Surrogate-model predictions

{"formula": "alpha-aluminum(III) oxide", "sg": "R-3c, no. 167", "case": "hafnium on the aluminum site next to a chromium interstitial", "xc": "ML-predicted HSE06", "remark": "shallow levels aren't counted", "transition level above valence band (+4/+3) [eV]": 1.12}
{"formula": "hafnium(IV) oxide", "sg": "P21/c, no. 14", "case": "interstitial nickel (Ni(i)) diffusion, monoclinic, +1 charge state", "xc": "surrogate r2SCAN", "migration barrier [eV]": 2.6}
{"formula": "diamond cubic elemental silicon", "sg": "Fd-3m, no. 227", "case": "substitutional silver dopant next to a substitutional scandium dopant", "xc": "surrogate HSE06", "binding energy (positive if they attract) (Ag_Si(+1) + Sc_Si(0) → Ag_Si–Sc_Si(+1)) [eV]": 1.68}
{"formula": "wurtzite AlN", "sg": "P63mc", "case": "Nb on Al's site next to O on N's site", "xc": "ML-predicted HSE06", "remark": "shallow levels aren't counted", "transition level above valence band (0/-1) [eV]": 4.58}
{"formula": "B4 zinc monoxide", "case": "strontium on the zinc site next to a beryllium interstitial", "xc": "ML-estimated HSE06", "binding energy (positive if they attract) (Fermi level at the conduction band's bottom) [eV]": 0.18}